Machine-learning estimates, not calculations

Crystal, Case, Method, Charge-conserving binding energy for Ti_Si(0) + W_Si(-1) → Ti_Si–W_Si(-1) [eV]
4H-SiC, first-neighbour pair formed by one Ti atom in place of a host Si atom and W at a site normally held by Si, ML-estimated HSE06, 0.39